Properties predicted by machine learning (not simulated directly):

compound & theory & remark & work of separation (WoS) [J m⁻²] \\
\hline
Pbcn Rh2O3(100) grown on Fm-3m BaF2(110) & ML-r2SCAN+rVV10 & this method failed a lab check & 0.93 \\
R-3m Ti5Al2C3(0001) grown on P-3m1 PtTe2(0001), lattice match 2 & ML-r2SCAN+rVV10 & this method failed a lab check & 2.42 \\
Fd-3m LiGa(110) grown on P6/mmm NdGa2(0001) & ML-r2SCAN+rVV10 & this method failed a lab check & 2.20 \\
Ia-3 Gd2O3(110) grown on Fm-3m CeO2(110) & ML-r2SCAN+rVV10 & this method failed a lab check & 2.79 \\
Fm-3m NiSi2(111) grown on P6_3/mmc CaAgAs(0001) & ML-r2SCAN+rVV10 & this method failed a lab check & 1.08 \\
P4/mmm FePt(001) grown on Pm-3m KMgF3(100) & ML-r2SCAN+rVV10 & this method failed a lab check & 0.71 \\
I-42d AgGaTe2(103) grown on Pnma Ca2GeO4(101), lattice match 2 & ML-r2SCAN+rVV10 & this method failed a lab check & 0.85 \\
Fm-3m CaF2(110) grown on F-43m AlAs(100) & ML-r2SCAN+rVV10 & this method failed a lab check & 1.01 \\
I41/amd YSi2(001) on Cmcm BaCu4S3(010) & ML-r2SCAN+rVV10 & this method failed a lab check & 0.79 \\
Pnma Cr3C2(001) grown on P-3m1 HfSe2(0001) & ML-r2SCAN+rVV10 & this method failed a lab check & 1.29 \\
Pm-3m TmAu(100) on R-3c Ga2O3(01-12), fit 2 & ML-r2SCAN+rVV10 & this method failed a lab check & 3.59 \\
Pm-3m ScAl3(100) on P63cm YInO3(10-10) & ML-r2SCAN+rVV10 & this method failed a lab check & 2.10 \\
P4/nmm CaHI(001) on P63mc AlN(10-10) & ML-r2SCAN+rVV10 & this method failed a lab check & 0.35 \\
Fm-3m SrO(100) grown on Cmc2_1 Si2N2O(110) & ML-r2SCAN+rVV10 & this method failed a lab check & 2.01 \\
R-3c Zr3O(0001) grown on Im-3m Mo(110) & ML-r2SCAN+rVV10 & this method failed a lab check & 4.89 \\
Fm-3m RbCl(100) grown on Fm-3m CdF2(111) & ML-r2SCAN+rVV10 & this method failed a lab check & 0.37 \\